Surrogate-model predictions for materials that may not exist (not first-principles results):

Formula; Theory; Remark; Result
SnBaO3/GaAs insulator-semiconductor interface; ML-r²SCAN with hybrid band edges; "a learned potential made the glass; this method failed a lab check"; ΔE_c (SnBaO3 relative to GaAs) 0.2 eV
Y0.7B0.3O1.5/AlGaAs2 insulator-semiconductor interface; ML-r²SCAN with hybrid band edges; "a learned potential made the glass; this method failed a lab check"; ΔE_c (Y0.7B0.3O1.5 relative to AlGaAs2) 1.6 eV
In2O3/Ge insulator-semiconductor interface; ML-r²SCAN with hybrid band edges; "a learned potential made the glass; this method failed a lab check"; ΔE_c (In2O3 relative to Ge) -0.9 eV
amorphous Sc0.7Al0.3O1.5 on GaN; ML-r²SCAN with hybrid band edges; "a learned potential made the glass; this method failed a lab check"; ΔE_c (Sc0.7Al0.3O1.5 relative to GaN) 2.0 eV
La0.9Dy0.1O1.5/single-layer WSe2 insulator-semiconductor interface; ML-r²SCAN with hybrid band edges; "a learned potential made the glass; this method failed a lab check; 4f levels left out"; ΔE_c (La0.9Dy0.1O1.5 relative to WSe2) 3.1 eV
amorphous Sr0.8B0.2O1.1 on Ge; ML-r²SCAN with hybrid band edges; "a learned potential made the glass; this method failed a lab check"; ΔE_c (Sr0.8B0.2O1.1 relative to Ge) 2.2 eV
amorphous Ta0.9Nb0.1O2.5 on monolayer WSe2; ML-r²SCAN with hybrid band edges; "a learned potential made the glass; this method failed a lab check"; ΔE_c (Ta0.9Nb0.1O2.5 relative to WSe2) 0.1 eV
Tb0.8Ga0.2O1.5/InP insulator-semiconductor interface; ML-r²SCAN with hybrid band edges; "a learned potential made the glass; this method failed a lab check; 4f levels left out"; ΔE_c (Tb0.8Ga0.2O1.5 relative to InP) 2.1 eV